# Output of a DFT surrogate

Fm-3m K2Te(111) on Pnma Sb2Se3(100)
functional: ML-r2SCAN+rVV10 with HSE06 band edges
valence band offset ΔEv (positive if lower in the substrate): 0.56 eV

junction between HgZnSe (Hg content 68.75%) and CdSSe (Se content 68.75%) on InP(110)
functional: ML-HSE06 + spin-orbit coupling
remark: this method failed a lab check
valence band offset ΔEv (positive if lower in the second layer): 0.50 eV

ZrCaLi2O4 in No. 121, (001) facet, from the bulk band edges
functional: ML-r2SCAN meta-GGA
IP: 5.13 eV

SrCa(OH)2Br2 in P3m1
functional: ML-r2SCAN meta-GGA
hole effective mass: 2.54 m₀

Ca0.68Hf0.16Mg0.16 glass
functional: ML-r2SCAN meta-GGA
remark: a learned potential made the glass
ΔEf: 0.16 eV per atom

amorphous Al0.58Ti0.31In0.11O1.65
functional: ML-r2SCAN meta-GGA
remark: a learned potential made the glass
ε(0): 14.3

junction between SrSnO3 and NaSbO3 on AgTaO3(001)
functional: an ML model of a dielectric-dependent hybrid + spin-orbit coupling
remark: this method failed a lab check
valence band offset ΔEv (positive if lower in the second layer): 0.09 eV

junction between β-(Al0.25Ga0.75)2O3 and β-(Al0.625Ga0.375)2O3 on β-Al1.25In0.5Ga0.25O3(010)
functional: an ML model of a dielectric-dependent hybrid + spin-orbit coupling
remark: this method failed a lab check
conduction band offset ΔEc (positive if lower in the first layer): 0.80 eV

Hf5SrO11 in No. 14, manganese substitutional on hafnium (MnHf)
functional: ML-HSE06 hybrid DFT
remark: further charges may be stable
(+/0) donor level above the valence band: 0.42 eV

In2Rh2Ba3 in No. 12
functional: ML-r2SCAN+rVV10
enthalpy of formation: -0.42 eV per atom

BaRuO3 (barium ruthenium trioxide) in No. 156, (10-13) facet
functional: an ML model of the study of adsorption in HSE06 (starting from r2SCAN's structures)
ΔE_H* (HSE06): -1.12 eV

Hg2Ag12Be3Te4S6 in No. 15
functional: ML-HSE06 hybrid DFT
ε∞: 8.9

Cu2Ni5La4 in No. 10
functional: ML-r2SCAN meta-GGA
incompressibility: 74 GPa

Ta4Ba3O12Cl2 in No. 149
functional: ML-r2SCAN meta-GGA
predicted band-gap energy: 3.61 eV

Sr3LaO4 in Pm-3m, (221) surface
functional: an ML model of the study of adsorption in HSE06+D4 (starting from r2SCAN's structures)
S adsorption energy (HSE06+D4): -2.53 eV

MnCe2RaS5 in No. 140, neutral cerium vacancy (VCe), Ce-rich
functional: ML-r2SCAN meta-GGA
defect formation energy: 5.28 eV

AlMnY3S7 in No. 173, (11-20) facet
functional: ML-r2SCAN+rVV10
IP: 4.32 eV

Sc2GaB2 in Cmmm, (001) surface
functional: ML-DFT (PBEsol)
surface energy σ: 1.99 J/m2

O8C5 in P4332
functional: ML-r2SCAN meta-GGA
incompressibility: 9.2 GPa

Pb(111) on LiTaO3(10−10) (lithium niobate structure)
functional: ML-r2SCAN+rVV10
remark: this method failed a lab check
interface separation energy: 0.35 J/m2

amorphous Mg48Ge19Se33
functional: ML-r2SCAN with HSE06's shift
remark: a learned potential made the glass; this method failed a lab check
predicted Tauc band gap: 1.83 eV

Ta3HfN6 in No. 11, (100) facet
functional: ML-r2SCAN meta-GGA
E_ads of CH3 (r2SCAN): -0.35 eV

ordered Mg0.25Cd0.75O in No. 215, yttrium substitutional on cadmium (YCd)
functional: ML-HSE06 hybrid DFT
remark: further charges may be stable
(+/0) donor level above the valence band: 1.77 eV

InKO2 in No. 122
functional: ML-HSE06 hybrid DFT
enthalpy of formation: -1.51 eV per atom

Sn3Se2 in No. 155, (10-11) facet
functional: ML-r2SCAN meta-GGA
work function φ: 4.24 eV

YBaLiTe3 in No. 63, yttrium self-interstitial (Y_i), in the growth that favours it most
functional: ML-r2SCAN with HSE06 band edges
remark: further charges may be stable
formation energy ΔEf with the Fermi level at the center of the bandgap: 0.70 eV

BSb (boron antimonide) in No. 174, antimony self-interstitial (Sb_i), in the growth that favours it most
functional: ML-r2SCAN with HSE06 band edges
remark: further charges may be stable
formation energy ΔEf with the Fermi level at the center of the bandgap: 6.12 eV

Rh5BaP2 in No. 139
functional: ML-r2SCAN meta-GGA
remark: without LO-TO splitting
maximum zone-center phonon frequency (no LO-TO splitting): 403 cm⁻¹

Zn3CaO4 in No. 8, platinum substitutional on zinc (PtZn)
functional: ML-r2SCAN with HSE06 band edges
remark: further charges may be stable
acceptor ionization energy (0/−): 2.49 eV

K4Mg9Si12As2 in Fdd2
functional: ML-r2SCAN+rVV10
hole effective mass: 1.23 m₀

Y3CTe2 in No. 71
functional: ML-DFT (PBEsol)
bulk resistivity at room temperature: 48 uOhm cm

Zr2GeSiTe2 in No. 115, (001) facet
functional: ML-r2SCAN meta-GGA
work function φ: 4.80 eV